Surrogate-model predictions

ML-estimated r2SCAN+rVV10 predicts that P-62m CaAgAs(10-10) on Cmcm KCuO2(010) has a work of separation W$_{sep}$ of 1.34 J/m^2.

ML-estimated r2SCAN+rVV10 gives a cubic CoSi(110)/hexagonal Ho(0001) stack a work of separation W$_{sep}$ of 3.61 J/m^2.

ML-estimated r2SCAN+rVV10 gives a monoclinic MoO$_{2}$(010)/cubic ZrIr$_{3}$(110) stack a work of separation W$_{sep}$ of 2.29 J/m^2.

ML-estimated r2SCAN+rVV10 gives a cubic CoGa(110)/cubic C(110) stack (remark: this method failed a lab check: work of separation) a work of separation W$_{sep}$ of 3.9 J/m^2.